Estimated by a model fitted to DFT

{"formula": "alpha-quartz SiO2", "case": "arsenic in place of one silicon atom beside silver on the silicon site", "xc": "ML-estimated HSE06", "remark": "shallow levels aren't counted", "transition level above valence band (+1/0) [eV]": 0.96}
{"formula": "β-silicon nitride", "case": "pair made of a vanadium interstitial and a K interstitial", "xc": "surrogate hybrid DFT (HSE06)", "pair binding energy ((Kᵢ–vanadiumᵢ) (q = +2) formed from Kᵢ (q = +1) + vanadiumᵢ (q = +1), isolated defects minus complex) [eV]": -0.26}